Estimates from a network trained on simulations.

1. Ge₆Sb₂₁Te₇₃ glass: an ML model of a learned potential density 5.94 g/cm^3